Estimated by a model fitted to DFT

We ran surrogate HSE06 on a complex of a single F atom replacing N and a single S atom replacing N at nearest-neighbour separation in bulk hexagonal BN and found that its association energy for F_N(+1) + S_N(+1) → F_N–S_N(+2) is -0.6 eV.
We ran ML-predicted HSE06 on the As_Ga-H_i pair in zinc-blende GaP and found that its equilibrium binding energy at mid-gap is 1.33 eV.
When Hf at a site normally held by Mg immediately neighbouring Ga at a site normally held by Mg in rock-salt MgO is calculated with estimated HSE06, the binding energy of the 0 complex is 0.99 eV.
When a boron atom occupying a gallium site next to a hafnium atom occupying a gallium site in β-Ga2O3 is calculated with ML-predicted HSE06, the binding energy at E_F = the conduction band's bottom is 0.19 eV.
When substitutional Re on the Si site as a nearest neighbour of Be substituting for Si in HfSiO4 (I41/amd) is calculated with surrogate HSE06, the energy released by the reaction Be_Si(-2) + Re_Si(-1) → Be_Si–Re_Si(-3) is -0.42 eV.
When substitutional Te on the O site immediately neighbouring P on the Hf sublattice in polar orthorhombic HfO2 is calculated with ML-HSE06, the stabilization energy of the pair in P_Hf(-1) + Te_O(0) → P_Hf–Te_O(-1) is 1.59 eV.
When one Zn atom in place of a host Al atom and the Na-on-Al substitution side by side in α-Al2O3 is calculated with ML-estimated HSE06, the binding energy, neutral complex from neutral partners is 0.68 eV.
When a calcium atom occupying a zirconium site beside a Be_Zr substitution in monoclinic ZrO2 is calculated with ML-HSE06, the binding energy for Be_Zr(0) + Ca_Zr(0) → Be_Zr–Ca_Zr(0) is 1.54 eV.
We ran ML-predicted HSE06 on the first-neighbour pair formed by In occupying one Sn site and the Sc-on-Sn substitution in α-SnO (P4/nmm) and found that its pair binding energy for a Fermi level at the valence band's top is 0.26 eV.
When a Cr interstitial next to an extra, interstitial H atom in zinc-blende ZnTe is calculated with estimated HSE06, the binding energy, neutral complex from neutral partners is 1.75 eV.
We ran surrogate HSE06 on the Na_Si-P_Si complex in alpha-quartz SiO2 (P3221) and found that its Fermi-level-dependent binding energy at the valence band's top is -0.02 eV.
We ran ML-HSE06 on the nearest-neighbour pair of the Cl_N substitutional defect and the Hf-on-Si substitution in Si2N2O (Cmc21) and found that its binding energy for Cl_N(0) + Hf_Si(0) → Cl_N–Hf_Si(0) is 0.92 eV.
When substitutional S on the N site with substitutional Se on the N site as its nearest neighbour in hexagonal GaN is calculated with ML-HSE06, the binding energy at E_F = the conduction band's bottom is -0.46 eV.
When I on O's site next to Sb on Ge's site in α-quartz GeO2 is calculated with ML-predicted HSE06, the binding energy (positive if they attract) (Fermi level at mid-gap) is -0.89 eV.
When substitutional Li on the In sublattice next to substitutional Zr on the In sublattice in bixbyite In2O3 (Ia-3) is calculated with ML-predicted HSE06, the reaction energy gain for Li_In(-1) + Zr_In(+1) → Li_In–Zr_In(0) is 0.68 eV.
We ran ML-predicted HSE06 on Nb occupying one Sn site immediately neighbouring a single Ge atom replacing Sn in rutile SnO2 (P42/mnm) and found that its binding energy (positive if they attract) (between neutral defects) is 0.08 eV.
We ran surrogate HSE06 on a complex of substitutional Cl on the P site and substitutional P on the In site at nearest-neighbour separation in zinc-blende InP and found that its charge-conserving binding energy for Cl_P(0) + P_In(0) → Cl_P–P_In(0) is 1.53 eV.
When one Pt atom in place of a host Si atom with Ni on the Si sublattice as its nearest neighbour in silicon is calculated with ML-estimated HSE06, the binding energy (positive if they attract) (Ni_Si(-1) + Pt_Si(-1) → Ni_Si–Pt_Si(-2)) is 1.02 eV.
When the Cu_i-N_i complex in 4H-SiC (P63mc) is calculated with ML-predicted HSE06, the binding energy (positive if they attract) (Cu_i(+1) + N_i(+1) → Cu_i–N_i(+2)) is 0.25 eV.
We ran surrogate HSE06 on substitutional hafnium on the gallium sublattice paired with an extra, interstitial manganese atom in InGaZnO4 (P2/m) (an ordered alloy) and found that its energy lowering upon pairing, Hf_Ga(+1) + Mn_i(0) → Hf_Ga–Mn_i(+1) is 0.19 eV.
When one Mg atom in place of a host In atom in the first coordination shell of one In atom in an interstitial position in In0.5Ga0.5As, with In and Ga in alternate (001) planes (the real alloy is mostly random) is calculated with ML-HSE06, the binding energy (positive if they attract) (Mg_In(-1) + In_i(+3) → Mg_In–In_i(+2)) is 1.49 eV.
When Nb at a site normally held by Al immediately neighbouring an extra H atom between lattice sites in zinc-blende AlAs is calculated with estimated HSE06, the binding energy (positive if they attract) (Nb_Al(0) + H_i(-1) → Nb_Al–H_i(-1)) is 0.46 eV.
We ran ML-HSE06 on substitutional Be on the La site next to interstitial Mn in A-type La2O3 and found that its pair binding energy (Be_La(-1) + Mn_i(-1) → Be_La–Mn_i(-2)) is 1.03 eV.
When the C_Cd-Na_Cd pair in zinc-blende CdTe (F-43m) is calculated with ML-estimated HSE06, the pair binding energy (C_Cd(0) + Na_Cd(-1) → C_Cd–Na_Cd(-1)) is 0.37 eV.
When a single In atom replacing Al next to La occupying one Al site in wurtzite AlN (P63mc) is calculated with surrogate HSE06, the binding energy for In_Al(0) + La_Al(0) → In_Al–La_Al(0) is -0.07 eV.
When B on Ge's site next to W on Ge's site in diamond-cubic Ge is calculated with ML-HSE06, the binding energy (positive if they attract) (B_Ge(-1) + W_Ge(+2) → B_Ge–W_Ge(+1)) is 0.42 eV.
When cadmium replacing a scandium atom paired with the scandium vacancy in bixbyite Sc2O3 is calculated with estimated HSE06, the complex binding energy, Cd_Sc(-1) + v_Sc(-3) → Cd_Sc–v_Sc(-4) is -0.64 eV.
When the B_Hf-La_Zr complex in HfZrO4 (Pc) (an ordered alloy) is calculated with ML-predicted HSE06, the binding energy (positive if they attract) (B_Hf(+1) + La_Zr(0) → B_Hf–La_Zr(+1)) is 1.71 eV.
When a complex of an Ag_Zn substitution and niobium replacing a zinc atom in zincite (ZnO) is calculated with ML-predicted HSE06, the E_B (neutral) is 2.06 eV.
When Fe substituting for B paired with Co at an interstitial site at nearest-neighbour distance in cubic BAs (F-43m) is calculated with ML-HSE06, the E_B (neutral) is 2.48 eV.
We ran ML-predicted HSE06 on the N_Si-H_i complex in zinc-blende SiGe (F-43m) (an ordered alloy) and found that its complex binding energy with E_F at the valence band's top is 0.87 eV.
When tantalum replacing a gallium atom beside phosphorus on the arsenic site in zinc-blende GaAs (F-43m) is calculated with ML-estimated HSE06, the fixed-charge binding energy for P_As(0) + Ta_Ga(+1) → P_As–Ta_Ga(+1) is 0.07 eV.